{"compound": "Ga2Rh5La", "space_group": "Immm", "method": "ML-r²SCAN", "VLT (10 nm film) [%]": 20.4}